Estimates, from a fitted model

For each compound: ML-estimated thermal conductivity [W/(m K)]; ML-estimated formation enthalpy [eV/atom]; ML-estimated Debye temperature [K]; ML-estimated volume per atom [Å³]
Zr$_4$NiGe$_2$ is 8.8 -0.8 361 18.47
Fe$_2$CuSi is 25.6 -0.17 441 11.50
CrNaSe$_{1.95}$Te$_{0.05}$ is 1.93 -1.0 280 20.6
gallium monoxide (GaO) is 20.1 -2.0 375 14.67
Mg$_2$Ge$_{0.27}$Si$_{0.73}$ is 4.01 -0.27 543 21.4
RbIn$_4$Fe$_2$Se$_6$ is 0.84 -0.65 173 27.4
BaLa$_4$Se$_7$ (No. 7) is 0.82 -2.3 231 28.0
Ca3GaSb3 (P21/c) is 1.48 -0.9 247 29.4
YAuP$_2$ is 14.3 -0.9 281 18.67
Ho$_3$VO$_7$ is 1.38 -3.5 419 12.85
Cu3NbS3.89Se0.11 is 3.72 -0.71 289 20.4
In2Bi6Pd3Se2O13 is 1.50 -1.2 252 15.46
Ge7N is 6.8 0.05 325 19.86
SmS3 is 2.48 -1.6 273 21.4
Zn$_{0.84}$Be$_{0.04}$Hg$_{0.048}$Mg$_{0.072}$Se is 2.34 -0.9 261 22.9
Y$_{0.1}$Fe$_{0.991}$Al$_{1.908}$Se$_4$ is 2.48 -0.9 244 23.3
LaBiTe is 10.9 -1.3 198 31.9
EuMg2As2 is 4.72 -1.1 305 24.5
Na$_2$YbScF$_8$ is 2.47 -3.9 396 12.63
GaSb$_2$S is 3.09 -0.38 229 26.2
CeSn12Fe4 is 5.00 -0.15 266 21.0
IrSbSe4 is 3.37 -0.34 201 23.1
SiZrTe$_4$ is 1.18 -0.63 183 29.7
BeAl1.95Cr0.05O4 is 23.8 -3.4 1026 8.25